Surrogate-model predictions

compound & case & functional & migration barrier [eV] \\
\hline
bixbyite Y2O3 & Cl_O-V_O pair carrying total charge +3 & ML-r2SCAN & 1.78 \\